Properties predicted by machine learning for materials that may not exist.

a-Ga₀.₀₆Si₀.₅₁S₀.₄₃ by ML-HSE06 (remark: a learned potential made the glass) => predicted energy gap excluding band tails 2.38 eV
a-Zn₀.₄₅Ga₀.₂₅S₀.₃ by ML-r2SCAN+rVV10 (remark: a learned potential made the glass) => formation energy per atom (E_form) -0.38 eV per atom